ML estimates.

With ML-DFT-r2SCAN, we obtain for amorphous 42.9Ga₂O₃–57.1HfO₂ (mol%) (remark: a learned potential made the glass) a dielectric constant κ (static) of 14.3.